Values estimated by a neural network for possibly hypothetical materials (not calculations)

compound	space group	case	method	remark	result
monoclinic BaSc2ZrS6	#12	-	ML-r2SCAN+rVV10	-	hole effective mass mh* 0.7 mₑ
delafossite PtCoO2(0001)/hexagonal Tm(0001) stack	-	-	ML-r2SCAN+rVV10	this method failed a lab check	interfacial work of separation 6.6 J m⁻²
amorphous Fr63Hf22Ga15 oxide	-	-	ML-r2SCAN	a learned potential made the glass	ε(0) 13
MnSc2TeO8	Cmmm	-	ML-r2SCAN+U	without LO-TO splitting	highest-frequency Γ mode without LO–TO splitting 783 cm⁻¹
β-Ga0.5Al1.5O3/β-Al1.25In0.5Ga0.25O3 heterojunction, strained to β-Al0.75Ga1.25O3 (010)	-	-	an ML model of a dielectric-dependent hybrid + SOC	this method failed a lab check	Ev(β-Al1.5Ga0.5O3) - Ev(β-Al1.25In0.5Ga0.25O3) 0.0 eV
tetragonal SrSnO3	#140	Bi-on-Sn substitution (Bi_{Sn}), optimal growth conditions for forming the defect	ML-r2SCAN with HSE06 band edges	further charges may be stable	formation energy for EF in the middle of the band gap 0.7 eV
Rh5ZnGa6	Immm	(001) surface	ML-r2SCAN	-	electron work function 4.6 eV
hexagonal LaGe2Au3	#191	(21-31) slab	ML-r2SCAN	-	specific surface energy 0.6 J m⁻²
orthorhombic Sr2HfO4	#55	(021) slab, from the bulk band edges	ML-HSE06	-	E_vac − E_VBM 5.1 eV
monoclinic PdIr2Te6	#12	-	ML-HSE06	-	predicted band gap Eg 0.0 eV
orthorhombic Sr6Nb4As3O6	#36	-	ML-r2SCAN	without LO-TO splitting	highest-frequency Γ mode without LO–TO splitting 598 cm⁻¹
orthorhombic GeHg2Sb2	#62	(012) slab	ML-PBEsol	-	specific surface energy 0.3 J m⁻²
ErGePd8Pt6Au	P63mc	-	ML-r2SCAN	4f levels left out	predicted band gap Eg 0.0 eV
trigonal HfNbCAs	#164	-	ML-r2SCAN	-	bulk modulus B 200 GPa
monoclinic AgGdOTe	#9	-	ML-r2SCAN	-	ε_elec from r2SCAN 8.0
CuCa2InSe4	Cm	(11-1) surface	ML-RPBE	-	specific surface energy 0.2 J m⁻²